IIRC the ML-estimated cell parameter a of KBrCl6 (R-3) is around 7.91 Å.

IIRC the ML-estimated cell parameter a of Hf0.24Ti2.76RhN0.75 (Pm-3m) is around 3.611 Å.